Learned estimates of DFT results for known or invented materials (not simulated directly).

ML-r2SCAN and r2SCAN+rVV10 run on SnAu2BaSe4 (C222_1, No. 20) finished: optical dielectric constant = 7.76
ML-DFT-r2SCAN run on ScCoIr2Ga4 (R-3m) finished: plasma energy ħω_p = 3.57 eV